A fitted model's guesses for materials that may not exist (not simulated directly).

When KLaCd2Te2O2 (P21, monoclinic) is calculated with ML-r2SCAN+rVV10, the compression modulus is 39.3 GPa.
When Li and Bi on each other's sites in Na2LiBi3Se6 (Pmn21) (charge: 0) is calculated with ML-r2SCAN+rVV10, the formation energy of a close antisite pair is 0.30 eV.
When amorphous Zr37Ta32Si31 oxide is calculated with ML-r2SCAN with HSE06's shift (remark: a learned potential made the glass; this method failed a lab check), the predicted band gap energy by the Tauc method is 5.06 eV.
When ScZr6Rh2 (C2/m) is calculated with ML-r²SCAN, the intraband plasma frequency is 3.19 eV.
We ran ML-r2SCAN+rVV10 on SrTiN2(001) on Ta2B(001) (remark: this method failed a lab check) and found that its work of interfacial separation is 2.13 J m-2.
We ran ML-PBEsol on SrGa3 (R-3m, rhombohedral) and found that its compression modulus is 49.7 GPa.
When N at the O position (N(O)) in Ba2NiThO6 (R-3m, rhombohedral) is calculated with ML-DD-RSH-CAM (remark: further charges may be stable), the (0/1-) defect level above the top of the valence band is 2.82 eV.
When the neutral S vacancy (V(S)) in BaZrS3 (Pnma, orthorhombic) (S-rich chemical potentials) is calculated with ML-r2SCAN+rVV10, the E_form is 3.24 eV.
When a-Hf0.48Si0.44Al0.08O1.96 is calculated with ML-r2SCAN+rVV10 (remark: a learned potential made the glass), the elastic modulus (E) is 99 GPa.
When CuAl2 deposited on AlN(10-10) is calculated with ML-r²SCAN, the interfacial energy γ is 1.70 J m-2.
When the In0.625Ga0.375P/In0.1875Al0.8125As heterojunction, pseudomorphic on GaAs(001) is calculated with ML-HSE06 + spin-orbit coupling (remark: this method failed a lab check), the barrier height for holes going from In0.625Ga0.375P to In0.1875Al0.8125As is -0.07 eV.
When interstitial Cu in CdZnSi2P4 (I-4) is calculated with an ML model of the study of a defect (r2SCAN, against HSE06's band edges) (remark: further charges may be stable), the formation energy of the defect with the Fermi level at mid-gap, under growth conditions that favour it is 1.30 eV.
We ran ML-r²SCAN on NaOsOCl4 (C2/m) (at 300 K) and found that its kL (no isotope scattering) is 2.39 W/m-K.
When CaAl2F8 (Pnnm, orthorhombic) is calculated with ML-r²SCAN, the hole effective mass mh* is 12.2 m0.
When the (010) surface of BiSb9 (Cm) is calculated with ML-r2SCAN+rVV10, the E_surf is 0.51 J m-2.
When the Ti3C2Cl2/single-layer SnO contact is calculated with ML-r2SCAN+rVV10 with HSE06 band edges (remark: this method failed a lab check), the Ec − EF at the interface is 2.50 eV.
We ran ML-r2SCAN+rVV10 on Tl2O(0001) on CdCN2(01-12) (remark: this method failed a lab check) and found that its work of interfacial separation is 0.36 J m-2.
When ZrNi3 (P63/mmc, hexagonal) is calculated with ML-r²SCAN, the G-modulus is 81 GPa.
We ran ML-r²SCAN on HoPtGe2 (Immm, orthorhombic) and found that its intraband plasma frequency is 3.40 eV.
We ran ML-r2SCAN+U on Ba4V3NiO10 (P-1, triclinic) (remark: without LO-TO splitting) and found that its highest optical phonon frequency at Γ is 736 cm^-1.
When NbAl3 deposited on AlN(000-1) is calculated with ML-r²SCAN, the interfacial energy γ is 1.95 J m-2.
When amorphous lanthanum boron silicon oxynitride (La0.78B0.16Si0.06O0.931N0.399) is calculated with ML-r2SCAN+rVV10 (remark: a learned potential made the glass), the density ρ is 5.81 g/cm^3.
We ran ML-r2SCAN, quasi-harmonic to first order on Cr2CoS3O13 (P63/mmc, hexagonal) and found that its mean linear thermal expansion coefficient at 300 K from r2SCAN is 7.1 ppm/K.
When amorphous Y57La35P8 oxide is calculated with ML-r2SCAN+rVV10 (remark: a learned potential made the glass), the elastic modulus (E) is 92 GPa.
We ran ML-r²SCAN on TbBe12 (I4/mmm, tetragonal) (remark: 4f levels left out) and found that its predicted VBM–CBM gap is 0.00 eV.
We ran ML-r²SCAN on ZnSnSb2 (110) (F-43m, cubic) and found that its vacuum work function is 4.57 eV.
We ran ML-HSE06 on amorphous strontium silicon aluminum oxynitride (Sr0.43Si0.36Al0.21O0.779N0.457) (remark: a learned potential made the glass) and found that its predicted band gap including tail states is 3.53 eV.
We ran ML-HSE06 on SrScF6 (100) (C2/m, monoclinic) (from the bulk band edges) and found that its ionisation energy is 9.98 eV.
When interstitial Zn in CoAs3 (Im-3) is calculated with an ML model of the study of a defect (r2SCAN, against HSE06's band edges) (remark: further charges may be stable), the formation energy of the defect with the Fermi level at mid-gap, under growth conditions that favour it is 2.07 eV.
We ran ML-r2SCAN+rVV10 with HSE06 band edges on a V(110) coating on ZnF2(110) and found that its Ec − EF at the interface is 1.34 eV.
We ran ML-r2SCAN+rVV10 on Ba4CaS5 (P1) (at 300 K) and found that its kL (no isotope scattering) is 2.96 W/m-K.
When Cu8HfSi2 (123) (Immm, orthorhombic) is calculated with ML-r²SCAN, the ΔE_Cl* (r2SCAN) is -1.93 eV.